Surrogate-model predictions (not simulated directly):

We ran ML-r2SCAN+rVV10 on the Cd(10-10)/monolayer Bi$_2$Te$_3$ junction and found that its unrelaxed work of adhesion is 0.44 J/m².

We ran ML-HSE06+SOC on AlAs0.375Sb0.625/Al0.375Ga0.625Sb on GaAs(001) (remark: this method failed a lab check) and found that its E$_c$(Al$_{0.375}$Ga$_{0.625}$Sb) - E$_c$(AlAs$_{0.375}$Sb$_{0.625}$) is 0.11 eV.

When the Mn$_2$S$_2$O$_7$F$_2$ bilayer is calculated with ML-r2SCAN+rVV10 (remark: this method failed a lab check), the separation work is 0.310 J/m².

We ran ML-r2SCAN meta-GGA on Cr$_3$Ge/SiGe(110) and found that its interface energy is 1.56 J/m².

We ran ML-r2SCAN+rVV10 with HSE06 band edges on an Ir-for-O substitution (Ir$_{O}$) in palladium nitrate [P2$_1$/c] (remark: further charges may be stable) and found that its (-1/0) thermodynamic transition level above the valence band edge is 2.44 eV.

We ran ML-r2SCAN meta-GGA on a neutral vacancy on the S sublattice (V$_{S}$) in InTa$_2$N$_2$S$_2$ [Imm2] (S-rich) and found that its formation enthalpy is 2.87 eV.

When tetragonal SnO$_2$(101) with a rhombohedral RbErO$_2$(0001) overlayer is calculated with ML-r2SCAN+rVV10 with HSE06 band edges (remark: 4f levels left out), the E$_v$(RbErO$_2$) - E$_v$(SnO$_2$) is 2.41 eV.

When bcc Cs(110) covered by orthorhombic Ir$_2$Si(010), fit 2 is calculated with ML-r2SCAN+rVV10 (remark: this method failed a lab check), the interface separation energy is 1.32 J/m².

We ran ML-r2SCAN meta-GGA on dilute-limit Cd incorporation in fcc palladium and found that its solution energy relative to the elemental solute is -1.15 eV.

When Sc5Cr10Cu5Rh10O39 [P-42c] is calculated with ML-r2SCAN+D4, the formation enthalpy is -1.94 eV per atom.

We ran an ML model of the study of a defect (r2SCAN, against HSE06's band edges) on interstitial Fe in Cd5ZnO6 [C2/m] (remark: further charges may be stable) and found that its ΔH$_f$ of the defect at E$_F$ = E$_{VBM}$ + E$_g$/2 in its most favorable growth limit is -0.90 eV.

When TiGa$_3$/CdTe(001) is calculated with ML-r2SCAN with HSE06 band edges (remark: this method failed a lab check), the Schottky barrier height for electrons is 0.37 eV.

When wurtz-stannite Cu$_2$CdSiSe$_4$ (temperature: 300) is calculated with ML-r2SCAN meta-GGA, the Tr(κ$_L$)/3 of the isotopically pure material at 300 K (BTE, r2SCAN functional) is 2.85 W/m·K.

When amorphous Fe-W-B alloy (20 at.% W and 12 at.% B, balance Fe) is calculated with ML-r2SCAN meta-GGA (remark: a learned potential made the glass), the ΔE$_f$ is 0.20 eV per atom.

We ran ML-r2SCAN meta-GGA on the Sr$_3$Cd/a-SiO$_2$ interface (remark: a learned potential made the glass; this method failed a lab check) and found that its gate electrode EWF is 2.88 eV.

When nickel nitrate [R3] is calculated with ML-r2SCAN+rVV10, the electron band mass is 11.3 m_0.

When Sr$_4$CaGe$_2$ [C2/c] is calculated with ML-r2SCAN meta-GGA, the estimated band gap E$_g$ is 0.00 eV.

We ran ML-r2SCAN meta-GGA on amorphous Sb93Sr7 oxynitride with 23% N (remark: a learned potential made the glass) and found that its estimated electronic gap counting tail states is 2.10 eV.

We ran ML-r2SCAN+rVV10 on amorphous silicon tin niobium oxide (Sn/(Si+Sn+Nb) = 0.32, Nb/(Si+Sn+Nb) = 0.19) (remark: a learned potential made the glass) and found that its elastic modulus is 71 GPa.

We ran ML-r2SCAN+rVV10 on hexagonal BN(0001) covered by trigonal CaCd$_2$As$_2$(0001) (remark: this method failed a lab check) and found that its interface separation energy is 0.37 J/m².

When Cs$_2$(NH$_3$)H$_2$ [Cm] is calculated with ML-r2SCAN meta-GGA, the shear modulus is 5.1 GPa.

When DyMn2Ga10Co3Cu14 [Pmm2] is calculated with ML-r2SCAN meta-GGA, the shear modulus is 56 GPa.

We ran ML-r2SCAN meta-GGA on the crystalline Hf$_3$TaN$_4$/a-Al$_2$O$_3$ interface (remark: a learned potential made the glass) and found that its unrelaxed W$_{sep}$ is 0.98 J/m².

We ran ML-r2SCAN meta-GGA on the (021) Ni$_2$CoPt$_2$ surface [Cmcm] and found that its surface formation energy is 2.11 J/m².

We ran ML-r2SCAN meta-GGA on C18H22NiO14 [P-1] and found that its electronic contribution to the dielectric constant from r2SCAN is 2.89.

We ran ML-r2SCAN+rVV10 on SnRu$_2$Se$_4$ [C2/m] and found that its formation enthalpy is -0.36 eV per atom.

When Ag$_2$AlO$_2$ [Fm-3m] is calculated with ML-r2SCAN meta-GGA, the shear modulus is 48.1 GPa.

When Nd$_2$CdIrO$_6$ [R-3] is calculated with ML-HSE06 hybrid DFT, the electronic contribution to the dielectric constant is 5.27.

When the (110) VNi$_3$Te$_{10}$MoPd$_3$ surface [Cm] is calculated with ML-r2SCAN meta-GGA, the surface formation energy is 0.33 J/m².

We ran ML-r2SCAN meta-GGA on Hf$_3$Zr$_6$Al$_3$NO [Fd-3m] and found that its incompressibility is 136 GPa.

We ran ML-r2SCAN+U and HSE06 on CrTiBr$_6$ [P-31c] and found that its static relative permittivity is 6.51.

We ran ML-r2SCAN meta-GGA on the (001) surface of CoAlO3 [P-1] and found that its E$_{vac}$ − E$_{VBM}$ is 6.11 eV.